At the ML-r2SCAN+rVV10 level, AgNb$_{2}$Te$_{4}$ in P3m1 shows a permittivity at 633 nm (ε2) of 9.3.
At the ML-r2SCAN meta-GGA level, Zr4NiBGa2 in P-6m2 shows a permittivity at 633 nm (ε2) of 16.3.
According to ML-r2SCAN meta-GGA, GeIrPt in F$\bar{4}$3m has a permittivity at 633 nm (ε2) of 19.6.
According to ML-r2SCAN+rVV10, AlBiSr in P6$_{3}$/mmc has a permittivity at 633 nm (ε2) of 18.8.
At the ML-r2SCAN meta-GGA level, Co$_{27}$Mn$_{4}$V$_{3}$W$_{3}$Zn$_{4}$ in P1 shows a permittivity at 633 nm (ε2) of 31.8.
At the ML-r2SCAN+rVV10 level, EuFeP in P4/nmm shows a permittivity at 633 nm (ε2) of 14.3.
According to ML-r2SCAN meta-GGA, Mg$_{3}$Pd$_{12}$Ta in P4/mmm has a permittivity at 633 nm (ε2) of 28.5.
According to ML-r2SCAN meta-GGA, Al$_{2}$Rh$_{3}$ in P4/mmm has a permittivity at 633 nm (ε2) of 17.6.
According to ML-r2SCAN meta-GGA, Cu$_{2}$LaMg in I4/mmm has a permittivity at 633 nm (ε2) of 15.8.
At the ML-r2SCAN meta-GGA level, C$_{2}$Sn$_{3}$Y$_{9}$ in P$\bar{3}$m1 shows a permittivity at 633 nm (ε2) of 12.4.
According to ML-r2SCAN meta-GGA, CaLaSe in Imm2 has a permittivity at 633 nm (ε2) of 7.8.
According to ML-r2SCAN meta-GGA, Au$_{8}$Cu$_{3}$Si$_{3}$Yb$_{4}$Zn$_{6}$ in R$\bar{3}$m has a permittivity at 633 nm (ε2) of 15.8.
At the ML-r2SCAN meta-GGA level, AuSc$_{2}$Ti in P4/mmm shows a permittivity at 633 nm (ε2) of 16.0.
At the ML-r2SCAN meta-GGA level, Ag$_{2}$CrGaMnS$_{5}$ in P$\bar{4}$m2 shows a permittivity at 633 nm (ε2) of 1.1.
According to ML-r2SCAN meta-GGA, Ti4Zn4Pd3Pt4Au in F-43m has a permittivity at 633 nm (ε2) of 17.0.
At the ML-r2SCAN meta-GGA level, BiCa$_{2}$Ga$_{4}$Pt$_{3}$ in P$\bar{4}$m2 shows a permittivity at 633 nm (ε2) of 18.3.
At the ML-r2SCAN meta-GGA level, Co$_{4}$Cu$_{3}$Os in R$\bar{3}$m shows a permittivity at 633 nm (ε2) of 27.9.
At the ML-r2SCAN meta-GGA level, Ge2BiTe2Pt6 in C2/m shows a permittivity at 633 nm (ε2) of 22.6.
At the ML-r2SCAN meta-GGA level, Zr4In2CN in P-3m1 shows a permittivity at 633 nm (ε2) of 21.0.
According to ML-r2SCAN meta-GGA, HfNiRhZr in Pnma has a permittivity at 633 nm (ε2) of 20.5.
At the ML-r2SCAN meta-GGA level, BaTiSnGePt in P4mm shows a permittivity at 633 nm (ε2) of 18.1.
According to ML-r2SCAN+rVV10, Au$_{3}$Sb$_{4}$Sr$_{2}$Zn in P$\bar{4}$m2 has a permittivity at 633 nm (ε2) of 16.8.
According to ML-r2SCAN meta-GGA, AuMgScSn in F$\bar{4}$3m has a permittivity at 633 nm (ε2) of 16.3.
At the ML-r2SCAN meta-GGA level, Ca3ScV9InPd8 in C2/c shows a permittivity at 633 nm (ε2) of 22.0.